Estimated by a model fitted to DFT

When the Mg(0001) (P63/mmc)/Nb3Au(110) (Pm-3n) interface is calculated with estimated r2SCAN+rVV10, the work of separation is 2.7 J/m².
When CoAl(110) on GaPO4(01−12) (berlinite structure) is calculated with estimated r2SCAN+rVV10 (remark: this method failed a lab check: a work of adhesion's change between two substrates), the work of separation is 1.2 J/m².
When the BaPd(010) (Cmcm)/ZnAs(001) (Pbca) interface is calculated with estimated r2SCAN+rVV10 (remark: this method failed a lab check: work of separation), the work of separation is 1.2 J/m².
When the CoPt(001) (P4/mmm)/VB(010) (Cmcm) interface is calculated with estimated r2SCAN+rVV10, the work of separation is 5.8 J/m².
We ran estimated r2SCAN+rVV10 on the HoTl(100) (Pm-3m)/Co(100) (Fm-3m) interface and found that its work of separation is 3.3 J/m².
We ran estimated r2SCAN+rVV10 on the TiSi2(001) (Cmcm)/Si(100) (Fd-3m) interface (remark: this method failed a lab check: work of separation) and found that its work of separation is 1.9 J/m².
We ran estimated r2SCAN+rVV10 on Pm-3m TiRu(100) on Pm-3m UO3(110) (remark: this method failed a lab check: work of separation) and found that its work of separation is 3.3 J/m².
We ran estimated r2SCAN+rVV10 on the SrAl4O7(100) (C2/c)/NaN3(01-12) (R-3m) interface and found that its work of separation is 0.4 J/m².
We ran estimated r2SCAN+rVV10 on TiN(001) on Ca-ended CaTiO3(010) (orthorhombic perovskite structure) (remark: this method failed a lab check: a work of adhesion's change between two substrates) and found that its work of separation is 1 J/m².
We ran estimated r2SCAN+rVV10 on Pm-3m CuAu3(111) on Pm-3m TaIr3(111) and found that its work of separation is 3.8 J/m².
When the ScGe(010) (Cmcm)/InGa3N4(010) (Cm) [wurtzite (11-20)] interface is calculated with estimated r2SCAN+rVV10 (remark: this method failed a lab check: work of separation), the work of separation is 2.9 J/m².
We ran estimated r2SCAN+rVV10 on the Pd4Se(100) (P-421c)/Bi2SiO5(100) (Cmc21) interface (remark: this method failed a lab check: work of separation) and found that its work of separation is 1.7 J/m².